Estimated by a model fitted to DFT

{"compound": "Fm-3m NaI(110) deposited on F-43m SiGe(110)", "method": "estimated r2SCAN+rVV10", "work of separation per unit area [J/m^2]": 0.4}
{"compound": "Pm-3m YbPd(111) deposited on R-3c AlF3(0001)", "method": "estimated r2SCAN+rVV10", "remark": "this method failed a lab check: work of separation", "work of separation per unit area [J/m^2]": 1.64}
{"compound": "Pm-3m Ni3Si(110) deposited on Pnma PrScO3(001)", "method": "estimated r2SCAN+rVV10", "remark": "this method failed a lab check: work of separation", "work of separation per unit area [J/m^2]": 2.12}
{"compound": "P3121 BeF2(10-11) on F-43m GaAs(110)", "method": "estimated r2SCAN+rVV10", "work of separation per unit area [J/m^2]": 0.28}
{"compound": "P-3m1 Nd2O2Se(0001) deposited on R-3m NaErS2(0001)", "method": "estimated r2SCAN+rVV10", "work of separation per unit area [J/m^2]": 0.53}
{"compound": "P63mc BeO(10-10) deposited on Fm-3m PbSe(110)", "method": "estimated r2SCAN+rVV10", "work of separation per unit area [J/m^2]": 0.51}
{"compound": "Fm-3m Rh(111) deposited on P63/mmc Na3P(0001)", "method": "estimated r2SCAN+rVV10", "remark": "this method failed a lab check: work of separation", "work of separation per unit area [J/m^2]": 1.21}
{"compound": "P6222 NbSi2(10-10) deposited on R-3 Pd20Te7(01-12)", "method": "estimated r2SCAN+rVV10", "work of separation per unit area [J/m^2]": 3.21}